Machine-learning estimates, not calculations

Q: What does ML-HSE06 give for the nearest-neighbour configuration of Y on the Zr sublattice and one Se atom in place of a host O atom in monoclinic ZrO2?
A: The binding energy (positive if they attract) (between neutral defects) is 1.4 eV.

Task: estimate the ML-estimated HSE06 result for the first-neighbour pair formed by one P atom in place of a host Si atom and a single Hf atom replacing Si in silicon.
Answer: binding energy (Fermi level at mid-gap) 0.38 eV